Machine-learning estimates for materials that may not exist.

formula  symmetry  system  theory  remark  result
SrNi2AsN  Cmcm  -  ML-r²SCAN  -  Drude plasma energy ħΩ_p 2.9 eV
SiO2(001) (P41212)/tetragonal SrMoO4(001) interface  -  -  ML-r²SCAN+rVV10 with HSE06 band edges  -  valence band discontinuity ΔEv (positive if higher in the film) -0.3 eV
In0.3125Ga0.6875As0.4375P0.5625/GaAs heterojunction, strained to GaAs (001)  -  -  ML-HSE06 + spin-orbit coupling  this method failed a lab check  conduction band discontinuity ΔEc (positive if higher in the second layer) 0.0 eV
YCuPO  P4/nmm  (102) surface  an ML model of the study of adsorption in HSE06 (starting from r²SCAN's structures)  -  adsorption energy E_ads of CO calculated with the HSE06 hybrid functional -0.5 eV
BiFeTeO6  P-31c  (0001) surface  ML-r²SCAN+rVV10  -  IP 5.2 eV
CuPbO4  Pna21  -  ML-r²SCAN+U  -  formation energy from the elements -0.6 eV per atom
monolayer BiOBr/Ti(10-11) interface  -  -  ML-r²SCAN+rVV10 with HSE06 band edges  this method failed a lab check  Ec − EF at the interface -0.5 eV
CeBN2  R-3c  -  ML-r²SCAN  -  formation energy from the elements -1.6 eV per atom
amorphous Se79Mg21 oxide  -  -  an ML model of a learned potential  -  ρ_mass 3.6 g/cc
Y4As3Se  I4/mmm  -  ML-PBEsol  -  estimated band gap 0.0 eV
NbGaCu3P4O17  P43  (110) surface  ML-r²SCAN  -  IP 7.3 eV
amorphous Ge25Si4S71  -  -  ML-r²SCAN+D3  a learned potential made the glass  formation energy -0.3 eV per atom
Ti7InN8  Fm-3m  (100) surface  ML-r²SCAN  -  energy of adsorption of NH3 (r²SCAN meta-GGA) -0.8 eV
tin(II) oxalate (SnC2O4)  R-3  -  ML-r²SCAN  -  shear modulus 8 GPa
Li2Sc2TiS6  C2/m  (100) surface, from the bulk band edges  ML-HSE06  -  IP 6.1 eV
CaH2Cl2  C2/m  -  ML-r²SCAN+rVV10  -  formation energy from the elements -1.6 eV per atom
glassy Al0.88Si0.12O1.56  -  -  ML-r²SCAN+rVV10  a learned potential made the glass  mass density ρm 3.1 g/cc
NaTi5Se8  C2/m  (112) surface  ML-r²SCAN  -  WF 4.4 eV
ZnTiSiO5  Cc  (021) surface, from the bulk band edges  ML-HSE06  -  IP 8.9 eV
Sr4La8Ni3Ir3  P4/mmm  -  ML-r²SCAN, quasi-harmonic to first order  -  mean linear thermal expansion coefficient at 300 K from r2SCAN 11 10⁻⁶/K
Si22Sn3Ge9B40  P-1  -  ML-r²SCAN  without LO-TO splitting  highest phonon wavenumber at q = 0 (without LO–TO splitting) 943 1/cm
yttrium sulfide (Y2S3)  Pnma  Y antisite on the S site  ML-r²SCAN with HSE06 band edges  further charges may be stable  transition level ε(+/0) measured from the VBM 1.4 eV
NbO on CdTe(001)  -  -  ML-r²SCAN with HSE06 band edges  this method failed a lab check  Ec − EF at the interface 0.5 eV
RaCo2(PO4)2  P-3  neutral O vacancy, O-rich  ML-r²SCAN+U  -  formation energy 4.6 eV